Within ML-RPBE, the (110) surface of In2MgBr8 [C2/m] is found to have a N adsorption energy (RPBE) of 2.75 eV.

Within ML-r2SCAN meta-GGA, the a-SiO2/a-HfO2 interface with Ti–Al oxide interlayer (cation ratio 75:25) (remark: a learned potential made the glass; this method failed a lab check; the HfO2 is largely crystalline) is found to have a threshold-voltage change (ΔV_TH) of 0.006 V.

the Mo(110)/SiC(11−20) (4H type) interface was studied in ML-r²SCAN+rVV10 (remark: this method failed a lab check), where its work of separation equals 3.92 J/m^2.

Within ML-r2SCAN meta-GGA, SnGeO3 [P2/c] is found to have a ΔE_f of -1.62 eV/atom.

Within ML-r²SCAN+rVV10, a (1 1 0)-oriented surface of Hf3YbN4 [Pm-3m] is found to have an electron work function of 2.35 eV.

glassy Al–Si–Ti–Mg–O (13.8 at.% Al, 13.4 at.% Si, 5.2 at.% Ti, 4.8 at.% Mg and 62.8 at.% O) was studied in ML-r²SCAN with HSE06's shift (remark: a learned potential made the glass; this method failed a lab check), where its estimated Tauc optical gap equals 4.53 eV.

Within ML-r²SCAN+rVV10, PdAgRb2O2 [Pnnm] is found to have a hole effective mass m_p* of 4.8 m_0.

Within ML-HSE06 with spin–orbit coupling, the InAs1−xPx (x = 0.25)/AlxGa1−xSb (x = 0.1875) interface, coherently strained to (001)-oriented InAs (remark: this method failed a lab check) is found to have a ΔE_v (InAs0.75P0.25 relative to Al0.1875Ga0.8125Sb) of -0.59 eV.

H at an interstitial site (H_i) in ordered GeTe0.875Se0.125 [R3m] (in the growth that favours it most) was studied in ML-r²SCAN+rVV10 with HSE06 band edges (remark: further charges may be stable), where its formation energy ΔE_f with the Fermi level at the center of the bandgap equals 1.65 eV.

amorphous Sb68Zr28Ge4 oxide was studied in ML-r²SCAN+rVV10 (remark: a learned potential made the glass), where its elastic modulus equals 89 GPa.

Within ML-HSE06 hybrid DFT, C12H11Br4NO2 [P2_1/c] is found to have an estimated E_g of 4.01 eV.

A (2 0 -1)-oriented surface of IrPt3Te8 [C2/m] was studied in ML-r²SCAN+rVV10, where its specific surface energy equals 0.46 J/m^2.

Within ML-r2SCAN meta-GGA, ZrAl2O5 [C2/c] (at 300 K) is found to have a lattice thermal conductivity κ_l in the absence of isotopic disorder of 6.7 W/mK.

Within ML-GW (G₀W₀@r²SCAN), Ca5MnP4 [Cm] is found to have an estimated E_g of 1.89 eV.

Within ML-r2SCAN meta-GGA, Co3Os on amorphous Al2O3 with 4.5 O/nm² between them (remark: a learned potential made the glass) is found to have a work of separation with slabs frozen at the interface geometry of 1.91 J/m^2.

NaMg4ScP4O16 [P-1] was studied in ML-r2SCAN meta-GGA, where its estimated E_g equals 5.37 eV.

Within ML-r²SCAN+rVV10 with HSE06 band edges, CuAu(101) on Sr-ended SrZrO3(010) (orthorhombic perovskite structure) is found to have an n-type Schottky barrier of 2.47 eV.

Within ML-r²SCANh, C7H9NO2 [P-1] is found to have an optical permittivity ε_opt of 2.73.

Mn/Ge site exchange in Mn5Ge3 [Cmcm] (charge: 0) was studied in ML-r2SCAN meta-GGA, where its formation energy of a close antisite pair equals 1.80 eV.

Ag3Sn on 3C-SiC(110) was studied in ML-r²SCAN with HSE06 band edges (remark: this method failed a lab check), where its n-type Schottky barrier equals 0.60 eV.

Within ML-r2SCAN meta-GGA, a (10-10)-oriented surface of Mn2BiO3 [P-62m] is found to have a specific surface energy of 0.52 J/m^2.

ordered Mg0.25Cd0.75Te [Cm] was studied in ML-r2SCAN meta-GGA, where its G equals 13.5 GPa.

Within ML-r2SCAN meta-GGA, Na2NiSr [R-3m] is found to have an estimated E_g of 0.00 eV.

Co4ZrB4 [I-43d] was studied in ML-r2SCAN meta-GGA, where its Drude plasma frequency equals 1.34 eV.

Cu3Ga on amorphous ZrO2, interfacial oxygen 7 nm⁻² was studied in ML-r2SCAN meta-GGA (remark: a learned potential made the glass; this method failed a lab check), where its effective work function (EWF) equals 4.97 eV.

Within ML-HSE06 hybrid DFT, SnBe16Zn15Te32 [I-4m2] is found to have a ΔE_f of -0.50 eV/atom.

Within ML-r2SCAN meta-GGA, Al4Cu2Li [P4/mmm] is found to have a compression modulus of 95 GPa.

Within ML-r²SCAN+rVV10, a (0 0 1)-oriented surface of ordered Mg7Si0.5Ge0.5N6 [P2_1] is found to have an E_vac − E_VBM of 3.56 eV.

Within ML-r²SCAN+rVV10 with HSE06 band edges, Pnma Mg2SiO4(010) on R3c BaB2O4(11-20) is found to have a ΔE_v (Mg2SiO4 relative to BaB2O4) of 0.09 eV.

A neutral missing Pd atom (VPd) in GaPd3Na2 [R-3m] (Pd-rich) was studied in ML-r2SCAN meta-GGA, where its formation energy equals 1.49 eV.

Within ML-r²SCAN+rVV10 with HSE06 band edges, the Zn(0001)/ilmenite-structured ZnTiO3(10−14) interface is found to have an n-type Schottky barrier of 0.90 eV.

Within ML-r²SCAN+U, MnV5P6O24 [P1] is found to have a hole effective mass m_p* of 19.3 m_0.